Surrogate-model predictions

a ZrMo$_{2}$(110)/TmTl(110) stack was studied in estimated r²SCAN+rVV10, where its work of separation W$_{sep}$ equals 3.2 J m⁻².
Within estimated r²SCAN+rVV10, a Nb$_{4}$AlC$_{3}$(0001)/Mo(100) stack is found to have a work of separation W$_{sep}$ of 4.6 J m⁻².
Within estimated r²SCAN+rVV10, a Ta$_{5}$B$_{6}$(010)/CoAl(110) stack is found to have a work of separation W$_{sep}$ of 5.1 J m⁻².
Within estimated r²SCAN+rVV10, a ZnTe(100)/Ba$_{3}$In$_{2}$O$_{6}$(001) stack is found to have a work of separation W$_{sep}$ of 0.9 J m⁻².
Within estimated r²SCAN+rVV10, a PtTe$_{2}$(0001)/SiO$_{2}$(001) [P4$_{1}$2$_{1}$2] stack (remark: this method failed a lab check: work of separation) is found to have a work of separation W$_{sep}$ of 0.7 J m⁻².
Fm-3m NbN(100) on Fm-3m TbTe(100) was studied in estimated r²SCAN+rVV10, where its work of separation W$_{sep}$ equals 1.2 J m⁻².
Within estimated r²SCAN+rVV10, a TiRe(110)/NiSb$_{2}$(101) stack is found to have a work of separation W$_{sep}$ of 3 J m⁻².
a W$_{2}$B(101)/TaN(10-10) [P-6m2] stack was studied in estimated r²SCAN+rVV10, where its work of separation W$_{sep}$ equals 3.7 J m⁻².
Within estimated r²SCAN+rVV10, a PdSb$_{2}$(110)/ScB$_{2}$(10-11) stack is found to have a work of separation W$_{sep}$ of 2.2 J m⁻².
Within estimated r²SCAN+rVV10, a TiGe$_{2}$(111)/Nb$_{2}$Se(001) stack is found to have a work of separation W$_{sep}$ of 1 J m⁻².
Within estimated r²SCAN+rVV10, a ZrAl$_{3}$(101)/Zr$_{5}$Al$_{3}$C(10-11) stack is found to have a work of separation W$_{sep}$ of 3.2 J m⁻².
Within estimated r²SCAN+rVV10, a TiRu(100)/TiIr$_{3}$(110) stack is found to have a work of separation W$_{sep}$ of 5.9 J m⁻².